Machine-learning estimates, not calculations

Cu₂O(110) [Pn3̄m]/InAs(100) [F4̄3m] interface
functional: ML-estimated r²SCAN+rVV10
separation work: 1.76 J/m²

Fe(100) [Im3̄m]/CsHgF₃(100) [Pm3̄m] interface
functional: ML-estimated r²SCAN+rVV10
remark: this method failed a lab check: work of separation
separation work: 2.48 J/m²

Cmcm NiB(010) on P63mc CdBr2(0001) [4H polytype]
functional: ML-estimated r²SCAN+rVV10
remark: this method failed a lab check: work of separation
separation work: 0.3 J/m²

LaSn₃(110) [Pm3̄m]/Ca₃AsN(100) [Pnma] interface
functional: ML-estimated r²SCAN+rVV10
remark: this method failed a lab check: work of separation
separation work: 1.63 J/m²

NbO(110) [Pm3̄m]/Rb₂S₃(100) [Cmc2₁] interface
functional: ML-estimated r²SCAN+rVV10
remark: this method failed a lab check: work of separation
separation work: 2 J/m²

Fm-3m Co2MnAl(100) on Fm-3m CeO2(111)
functional: ML-estimated r²SCAN+rVV10
remark: this method failed a lab check: work of separation
separation work: 2.38 J/m²

Ni₂Ge(001) [Pnma]/NaLuS₂(101̄4) [R3̄m] interface
functional: ML-estimated r²SCAN+rVV10
remark: this method failed a lab check: work of separation
separation work: 1.75 J/m²

TbHg(110) [Pm3̄m]/GeTe(112̄0) [R3m] interface
functional: ML-estimated r²SCAN+rVV10
remark: this method failed a lab check: work of separation
separation work: 1.58 J/m²

Nb₃B₄(001) [Immm]/Co₂MnSi(111) [Fm3̄m] interface
functional: ML-estimated r²SCAN+rVV10
separation work: 4.89 J/m²

TiSb₂(110) [I4/mcm]/SrPd₂(111) [Fd3̄m] interface
functional: ML-estimated r²SCAN+rVV10
separation work: 2.37 J/m²

RbLuSe₂(101̄4) [R3̄m]/GeTe(110) [Fm3̄m] interface
functional: ML-estimated r²SCAN+rVV10
separation work: 0.47 J/m²

Cmcm HfSi2(010) on Pm-3m Cu3Au(100)
functional: ML-estimated r²SCAN+rVV10
separation work: 4.39 J/m²

Sr₃P₂O₈(0001) [R3̄m]/Rb₂O(111) [Fm3̄m] interface
functional: ML-estimated r²SCAN+rVV10
separation work: 0.65 J/m²

LaPb₃(110) [Pm3̄m]/Ti₂C(110) [Fd3̄m] interface
functional: ML-estimated r²SCAN+rVV10
separation work: 2.72 J/m²

MoC(101̄1)/Re(0001) interface
functional: ML-estimated r²SCAN+rVV10
remark: this method has passed no lab check, and failed one on pairs that react
ideal work of separation (W_sep): 4.89 J/m²

P6/mmm YGa2(0001) on I4/mmm NbGa3(112)
functional: ML-estimated r²SCAN+rVV10
separation work: 2.63 J/m²

Pd₂Si(0001)/Sr(111) interface
functional: ML-estimated r²SCAN+rVV10
remark: this method has passed no lab check, and failed one on pairs that react
ideal work of separation (W_sep): 2.06 J/m²

Na₂S(111) [Fm3̄m]/RbYS₂(112̄0) [R3̄m] interface
functional: ML-estimated r²SCAN+rVV10
separation work: 0.46 J/m²

HfN(100) [Fm3̄m]/AuSn₄(010) [Ccce] interface
functional: ML-estimated r²SCAN+rVV10
separation work: 1.49 J/m²

TbAs(100) [Fm3̄m]/Ti₃AlC(110) [Pm3̄m] interface
functional: ML-estimated r²SCAN+rVV10
separation work: 2.54 J/m²

LaZn(111) [Pm3̄m]/LaMg₃(111) [Fm3̄m] interface
functional: ML-estimated r²SCAN+rVV10
separation work: 2.23 J/m²

IrSi(101) [Pnma]/SrGa₄(101) [I4/mmm] interface
functional: ML-estimated r²SCAN+rVV10
separation work: 2.07 J/m²

YPt₂(110) [Fd3̄m]/Cr₃C(011) [Pnma] interface
functional: ML-estimated r²SCAN+rVV10
separation work: 4.11 J/m²

VNi₃(112) [I4/mmm]/SnNb₂O₆(001) [C2/c] interface
functional: ML-estimated r²SCAN+rVV10
remark: this method failed a lab check: work of separation
separation work: 1.99 J/m²

PbTiO₃(210) [P4mm]/RuSb₂(110) [Pnnm] interface
functional: ML-estimated r²SCAN+rVV10
separation work: 0.88 J/m²

RuO₂(110)/Tl(0001) interface
functional: ML-estimated r²SCAN+rVV10
remark: this method has passed no lab check, and failed one on pairs that react
ideal work of separation (W_sep): 1.36 J/m²

TaN(100) [Fm3̄m]/Fe₃Al₂Si₄(001) [Cmcm] interface
functional: ML-estimated r²SCAN+rVV10
separation work: 3.15 J/m²

TiH₂(101) [I4/mmm]/BeTe(110) [F4̄3m] interface
functional: ML-estimated r²SCAN+rVV10
remark: this method failed a lab check: work of separation
separation work: 0.54 J/m²

Gd₂BiO₂(001) [I4/mmm]/MgSiAs₂(101) [I4̄2d] interface
functional: ML-estimated r²SCAN+rVV10
remark: this method failed a lab check: work of separation
separation work: 1.74 J/m²

Ta(110) [Im3̄m]/YZn(100) [Pm3̄m] interface
functional: ML-estimated r²SCAN+rVV10
separation work: 3.36 J/m²

ErMg(110) [Pm3̄m]/NaCl(110) [Fm3̄m] interface
functional: ML-estimated r²SCAN+rVV10
remark: this method failed a lab check: work of separation
separation work: 0.81 J/m²

PrHg(111) [Pm3̄m]/InSb(100) [F4̄3m] interface
functional: ML-estimated r²SCAN+rVV10
remark: this method failed a lab check: work of separation
separation work: 2.11 J/m²